| Crystal | Symmetry | System | Functional | Remark | Result |
|---|---|---|---|---|---|
| rhombohedral AgPd₂B | R3m | - | ML-r²SCAN | - | plasma frequency 6.0 eV |
| NaSbO₃/La₀.₅Y₀.₅Al₀.₅Sc₀.₅O₃ heterostructure (substrate: LaGaO₃(001)) | - | - | an ML model of a dielectric-dependent hybrid+SOC | this method failed a lab check | electron barrier from the first layer into the second 3.9 eV |
| BaSrCuAs2 | I-4m2 | - | ML-r²SCAN | - | formation energy -1.0 eV/atom |
| Ag3Sb on Si(111), with segregated Al | - | - | ML-r2SCAN with HSE06 band edges | this method failed a lab check | electron barrier 0.7 eV |
| Ru(0001) on TiO2(101) (anatase structure) | - | - | ML-r2SCAN+rVV10 with HSE06 band edges | - | electron barrier 0.3 eV |
| 59.6SnO₂·12.9Al₂O₃·23.4SiO₂·4.1In₂O₃ glass | - | - | ML-r2SCAN+rVV10 | a learned potential made the glass | density 5.1 g/cm³ |
| tetragonal W₅Sc₄Mg₆O₃₀ | I4/mmm | - | ML-r2SCAN+U | - | shear modulus 58 GPa |
| CoPd8Zn2 | C2/m | (100) surface | ML-r²SCAN | - | surface energy 1.6 J/m2 |
| Si₀.₅₂Mg₀.₃₈Ba₀.₁O₀.₆₂₃N₀.₅₉₈ glass | - | - | ML-r2SCAN+rVV10 | a learned potential made the glass | Young's modulus 125 GPa |
| cubic GaSb(110)/orthorhombic CaZrO₃(100) | - | - | ML-r2SCAN+rVV10 | this method failed a lab check | work of separation 0.8 J/m² |
| NbN(100) contact to BiOI monolayer | - | - | ML-r2SCAN+rVV10 | - | unrelaxed work of separation 0.7 J/m² |
| C in Ru at 850 K | - | - | ML-r²SCAN | - | free energy of segregation to grain boundaries -1.0 eV |
| 63.9SiO₂·25.2La₂O₃·10.9Y₂O₃ glass | - | - | ML-r²SCAN | a learned potential made the glass | formation energy -3.4 eV/atom |
| NiAs on AlAs(110) | - | - | ML-r²SCAN | - | interface energy 1.0 J/m² |
| cubic Mn₇IrMg₈Ge₈ | F4̄3m | - | ML-r²SCAN | - | formation energy -0.2 eV/atom |
| monoclinic Hg₃O₅As | P2₁/c | - | ML-HSE06 | - | electronic permittivity 4.4 |
| PdSi2 | Fm-3m | Si migration by the interstitial mechanism, path: the easiest | ML-r2SCAN on a learned potential's paths | - | migration barrier 0.4 eV |
| monoclinic Cd₂Mg₁₁Te₂Se₉S₂ | Cm | (010)-oriented surface | an ML model of the study of adsorption in HSE06+D4 (starting from r2SCAN+rVV10's structures) | - | adsorption energy of O by HSE06+D4 1.0 eV |
| P21/m V2O5(001) on I-42d CuGaSe2(101) | - | - | ML-r2SCAN+rVV10 with HSE06 band edges | - | valence offset (film less substrate) -2.1 eV |
| monoclinic Mo₂In₆La₃SO₂₁ | Cc | - | ML-r2SCAN+U | - | hole mass 14 m_e |
| rhombohedral BiCa₃Sb | R3̄c | - | ML-r2SCAN+rVV10 | - | electron effective mass 0.5 m_e |
| Mo(110) in contact with SrSnO₃(001) (orthorhombic perovskite structure) | - | - | ML-r2SCAN+rVV10 | this method failed a lab check | work of separation 3.1 J/m² |
| Ga₉Ge₂₆As₉S₅₆ glass | - | - | ML-HSE06 | a learned potential made the glass | predicted gap without tail states 2.5 eV |
| Dy2InPSeS3 | P1 | - | ML-r2SCAN+rVV10 | - | bulk modulus 64 GPa |
| tetragonal Ta₂Se | P4/nmm | - | ML-vdW-DF-cx | - | formation energy -0.5 eV/atom |
| Fd-3m Ge(111) on P63/mmc MoSe2(0001), fit 2 | - | - | ML-r2SCAN+rVV10 | this method failed a lab check | work of separation 0.5 J/m² |
| 80.2HfO₂·7Al₂O₃·12.8TiO₂ glass | - | - | ML-r2SCAN+rVV10 | a learned potential made the glass | formation energy -3.6 eV/atom |
| Ca₃Au–amorphous HfO₂ interface, with 2 O/nm² at the interface | - | - | ML-r²SCAN | a learned potential made the glass | unrelaxed work of separation 2.9 J/m² |
| NbCu–amorphous HfO₂ interface | - | - | ML-r²SCAN | a learned potential made the glass | unrelaxed work of separation 1.9 J/m² |
| orthorhombic PdHg₄AgInDy₃ | Cmmm | - | ML-r2SCAN+rVV10 | - | shear modulus 31 GPa |
| amorphous Sb47Se31S22 | - | - | ML-r2SCAN+rVV10 | a learned potential made the glass | Young's modulus 20 GPa |
| rhombohedral BeSiS₂ | R3 | (32̄1̄2)-oriented surface | ML-r2SCAN+rVV10 | - | surface energy 0.6 J/m2 |